Properties predicted by machine learning for materials that may not exist:

With ML-r²SCAN+rVV10 shifted to the HSE06 gap, we obtain for zinc iodide (ZnI2) (P4_2/nmc) an ordinary index n_o at 589 nm (E ⊥ c) of 2.2.

With ML-r²SCAN+rVV10 shifted to the HSE06 gap, we obtain for Mg7Zn3Te11 (P6_3/m) an ordinary index n_o at 589 nm (E ⊥ c) of 2.7.

With ML-r²SCAN+rVV10 shifted to the HSE06 gap, we obtain for ordered Zn0.125Cd0.875Se (P6_422) an ordinary index n_o at 589 nm (E ⊥ c) of 2.9.

Calculations on BaAgIrF6 (P-31c) with ML-r²SCAN shifted to the HSE06 gap + SOC yield an ordinary index n_o at 589 nm (E ⊥ c) of 1.6.

With ML-r²SCAN+rVV10 shifted to the HSE06 gap, we obtain for ZnGeSb2 (I-42d) an ordinary index n_o at 589 nm (E ⊥ c) of 4.4.

Calculations on MgPtF6 (P-31c) with ML-r²SCAN+U shifted to the HSE06 gap yield an ordinary index n_o at 589 nm (E ⊥ c) of 1.6.

Calculations on LiAl2AsN4 (I-42m) with ML-r²SCAN shifted to the HSE06 gap yield an ordinary index n_o at 589 nm (E ⊥ c) of 2.1.

Calculations on GeMnIn2Br6 (R3) with ML-r²SCAN+U+rVV10 shifted to the HSE06 gap yield an ordinary index n_o at 589 nm (E ⊥ c) of 2.4.

Calculations on C6H6Br2 (P3_221) with ML-r²SCAN+rVV10 shifted to the HSE06 gap yield an ordinary index n_o at 589 nm (E ⊥ c) of 1.9.

With ML-r²SCAN shifted to the HSE06 gap + SOC, we obtain for CsTlGa2Cl8 (R-3) an ordinary index n_o at 589 nm (E ⊥ c) of 1.8.

Calculations on Co2TcO5 (I4/m) with ML-r²SCAN shifted to the HSE06 gap yield an ordinary index n_o at 589 nm (E ⊥ c) of 3.0.

Calculations on La2ZrF6 (P-3m1) with ML-r²SCAN shifted to the HSE06 gap yield an ordinary index n_o at 589 nm (E ⊥ c) of 2.8.

With ML-r²SCAN+U shifted to the HSE06 gap, we obtain for BiCrS3 (R3c) an ordinary index n_o at 589 nm (E ⊥ c) of 4.1.

Calculations on YGaO3 (R3c) with ML-r²SCAN shifted to the HSE06 gap + SOC yield an ordinary index n_o at 589 nm (E ⊥ c) of 2.0.

With ML-r²SCAN shifted to the HSE06 gap, we obtain for CsLiZnTe2 (I-4m2) an ordinary index n_o at 589 nm (E ⊥ c) of 2.6.

Calculations on Tl3PaNp3Se8 (R-3m) with ML-r²SCAN+rVV10 shifted to the HSE06 gap yield an ordinary index n_o at 589 nm (E ⊥ c) of 3.0.

Calculations on K3NaVCl6 (R-3c) with ML-r²SCAN+U+rVV10 shifted to the HSE06 gap yield an ordinary index n_o at 589 nm (E ⊥ c) of 1.6.

Calculations on AgLaOTe (P4/nmm) with ML-r²SCAN shifted to the HSE06 gap + SOC yield an ordinary index n_o at 589 nm (E ⊥ c) of 3.1.

With ML-r²SCAN+rVV10 shifted to the HSE06 gap, we obtain for RbYMgBr6 (P-31c) an ordinary index n_o at 589 nm (E ⊥ c) of 1.8.

Calculations on LaHI2 (P6_3/mmc) with ML-r²SCAN+rVV10 shifted to the HSE06 gap yield an ordinary index n_o at 589 nm (E ⊥ c) of 2.3.

Calculations on CsMnP (P4/nmm) with ML-r²SCAN+rVV10 shifted to the HSE06 gap yield an ordinary index n_o at 589 nm (E ⊥ c) of 3.4.

With ML-r²SCAN+rVV10 shifted to the HSE06 gap, we obtain for MnAlGeTe4 (I-4) an ordinary index n_o at 589 nm (E ⊥ c) of 3.1.

Calculations on Fe2CuBr6Cl (R-3) with ML-r²SCAN+U+rVV10 shifted to the HSE06 gap yield an ordinary index n_o at 589 nm (E ⊥ c) of 3.2.

With ML-r²SCAN shifted to the HSE06 gap, we obtain for CeHgV2O8 (I-4m2) an ordinary index n_o at 589 nm (E ⊥ c) of 2.3.

With ML-r²SCAN shifted to the HSE06 gap, we obtain for Sr5Nb4O15 (P-3c1) an ordinary index n_o at 589 nm (E ⊥ c) of 2.2.

Calculations on Cs2RhLiH6 (P-3m1) with ML-r²SCAN shifted to the HSE06 gap yield an ordinary index n_o at 589 nm (E ⊥ c) of 1.8.

With ML-r²SCAN shifted to the HSE06 gap, we obtain for BaNbMoO6 (P312) an ordinary index n_o at 589 nm (E ⊥ c) of 2.3.

With ML-r²SCAN shifted to the HSE06 gap, we obtain for La9Al5Se21 (R3) an ordinary index n_o at 589 nm (E ⊥ c) of 2.8.

With ML-r²SCAN shifted to the HSE06 gap + SOC, we obtain for Fr2TeBr2F4 (I4/mmm) an ordinary index n_o at 589 nm (E ⊥ c) of 1.8.

Calculations on ordered Rb0.25Li0.75BiTeSe (P6_3mc) with ML-r²SCAN shifted to the HSE06 gap + SOC yield an ordinary index n_o at 589 nm (E ⊥ c) of 4.7.

With ML-r²SCAN+U shifted to the HSE06 gap, we obtain for Ra2CoWO6 (I4/mmm) an ordinary index n_o at 589 nm (E ⊥ c) of 2.3.